Surrogate-model predictions for real and hypothetical materials.

Q: What does ML-r²SCAN+rVV10 give for the gold–oxygen anti-site defect pair in Au3La3O4 (space group I-43d, No. 220) (charge: 0)?
A: The antisite pair formation energy (nearby sites) is 3.69 eV.

Q: What does ML-r2SCAN give for Ni and Rh on each other's sites in ScRhNiSi2 (space group I-4m2) (charge: 0)?
A: The antisite pair formation energy (nearby sites) is -0.05 eV.

Task: estimate the ML-r2SCAN result for the arsenic–cobalt anti-site defect pair in CoAs2 (space group Pa-3, No. 205) (charge: 0).
Answer: antisite pair formation energy (nearby sites) 4.00 eV

Q: What does ML-r²SCAN+U give for the chromium–zirconium anti-site defect pair in ZrCrF6 (space group I4/mmm, No. 139) (charge: 0)?
A: The antisite pair formation energy (nearby sites) is 2.37 eV.

Task: estimate the ML-r²SCAN+rVV10 result for the aluminum–indium anti-site defect pair in AlInLi2Te4 (space group I-4, No. 82) (charge: 0).
Answer: antisite pair formation energy (nearby sites) 0.01 eV

Task: estimate the ML-r2SCAN result for the francium–zinc anti-site defect pair in Zn4FrP3 (space group P4/mmm, No. 123) (charge: 0).
Answer: antisite pair formation energy (nearby sites) 3.67 eV

Q: What does ML-r2SCAN give for the hafnium–zirconium anti-site defect pair in ordered Hf0.25Zr0.75O2 (space group P-1, No. 2) (charge: 0)?
A: The antisite pair formation energy (nearby sites) is -0.04 eV.

Q: What does ML-r2SCAN give for the silicon–zirconium anti-site defect pair in Zr3Si (space group Pm-3n, No. 223) (charge: 0)?
A: The antisite pair formation energy (nearby sites) is 1.57 eV.

Task: estimate the ML-r2SCAN result for the vanadium–iron anti-site defect pair in Fe3V (space group Pm-3m, No. 221) (charge: 0).
Answer: antisite pair formation energy (nearby sites) 0.14 eV

Task: estimate the ML-r²SCAN+rVV10 result for the antimony–sulfur anti-site defect pair in AuSbS4 (space group P-1, No. 2) (charge: 0).
Answer: antisite pair formation energy (nearby sites) 1.93 eV

Task: estimate the ML-r2SCAN result for Au and Ge on each other's sites in AuGe (space group P63/mmc) (charge: 0).
Answer: antisite pair formation energy (nearby sites) 0.69 eV

Q: What does ML-r2SCAN give for the aluminum–chromium anti-site defect pair in Al4Cr7C4 (space group Immm, No. 71) (charge: 0)?
A: The antisite pair formation energy (nearby sites) is 1.41 eV.